Compound; Symmetry; Case; Theory; Remark; Result
CrSr3N4; Pmn21, #31; Cr–Sr antisite pair, charge: 0; ML-r²SCAN; -; site-exchange energy for two neighboring atoms 5.36 eV
NiTl2F4; C2/m, #12; -; ML-r²SCAN; -; electron band mass 0.76 m₀
(10-2) Ba2GdB2O6Cl surface; P21/m, #11; -; ML-r2SCAN+rVV10; -; ionization potential (IP) 4.89 eV
V2TeO8; Cm, #8; molybdenum substituting for vanadium (Mo_{V}); ML-HSE; further charges may be stable; transition level ε(+1/0) measured from the VBM 2.33 eV
(11-2) Rh13V2 surface; P-1, #2; -; ML-r²SCAN; -; E_vac − EF 5.02 eV
ReOs/amorphous Al2O3, with 2 interfacial O atoms per nm²; -; -; ML-r²SCAN; "a learned potential made the glass; this method failed a lab check"; effective metal work function 4.72 eV
InAlAs (75% In)–InAlSb (18.75% In) heterointerface, (110) orientation, at the in-plane lattice constant of In0.41Al0.59As; -; -; ML-HSE06 + SOC; this method failed a lab check; conduction-band offset (In0.1875Al0.8125Sb minus In0.75Al0.25As) 0.36 eV
Al3IrNb; Fm-3m, #225; -; ML-r²SCAN; -; E_f -0.60 eV per atom